crystal  space group  theory  electron density-of-states effective mass [m0]
CaH7KNaNp  #11  ML-DFT (r2SCAN)  2.16